- LaErZn$_{16}$S$_{18}$ (P2$_1$, No. 4): ML-r2SCAN+rVV10 (remark: 4f levels left out) predicted least direct gap slope with log volume -2.66 eV